# Approximate values from a learned model for real and hypothetical materials (not calculations)

- BaO-ended BaSnO3 (001)–Os (0001) interface: ML-r²SCAN+rVV10 (remark: this method failed a lab check) ideal work of separation (W_sep) 0.75 J/m2
- Sr-ended SrSnO3 (010)–Sb (0001) interface: ML-r²SCAN+rVV10 (remark: this method failed a lab check) ideal work of separation (W_sep) 0.36 J/m2
- LaGaO3 (120)–Zr (0001) interface: ML-r²SCAN+rVV10 (remark: this method failed a lab check) ideal work of separation (W_sep) 2.93 J/m2
- Ta(110) on ZnAl2O4(001) (spinel structure): ML-r²SCAN+rVV10 (remark: this method failed a lab check) ideal work of separation (W_sep) 1.49 J/m2
- Sn(100) on La2SiO5(100) (X1 oxyorthosilicate structure): ML-r²SCAN+rVV10 (remark: this method failed a lab check) ideal work of separation (W_sep) 0.70 J/m2
- MgGa2O4 (001)–AgMg (110) interface: ML-r²SCAN+rVV10 (remark: this method failed a lab check) ideal work of separation (W_sep) 0.95 J/m2
- Au(001) on HfSi2(101) (C49 structure): ML-r²SCAN+rVV10 (remark: this method failed a lab check) ideal work of separation (W_sep) 2.74 J/m2
- Pt(111) on YB6(111) (calcium hexaboride structure): ML-r²SCAN+rVV10 (remark: this method failed a lab check) ideal work of separation (W_sep) 3.37 J/m2
- Sr-ended SrHfO3 (101)–Sr (001) interface: ML-r²SCAN+rVV10 (remark: this method failed a lab check) ideal work of separation (W_sep) 0.88 J/m2
- Pb(001) on VB(111) (CrB structure): ML-r²SCAN+rVV10 (remark: this method failed a lab check) ideal work of separation (W_sep) 1.69 J/m2
- Nb(110) on Al2SiO5(001) (andalusite structure): ML-r²SCAN+rVV10 (remark: this method failed a lab check) ideal work of separation (W_sep) 1.52 J/m2
- Li2SiO3 (100)–Ca (111) interface: ML-r²SCAN+rVV10 (remark: this method failed a lab check) ideal work of separation (W_sep) 0.51 J/m2
- Ta2C (01−11)–Sc (0001) interface: ML-r²SCAN+rVV10 (remark: this method failed a lab check) ideal work of separation (W_sep) 3.65 J/m2
- TiAl-ended Ti3AlC (001)–CuZn (110) interface: ML-r²SCAN+rVV10 (remark: this method failed a lab check) ideal work of separation (W_sep) 2.79 J/m2
- ZnAl2O4 (001)–AgMg (110) interface: ML-r²SCAN+rVV10 (remark: this method failed a lab check) ideal work of separation (W_sep) 1.01 J/m2
- ZnAl2O4 (001)–Cu3Au (111) interface: ML-r²SCAN+rVV10 (remark: this method failed a lab check) ideal work of separation (W_sep) 0.84 J/m2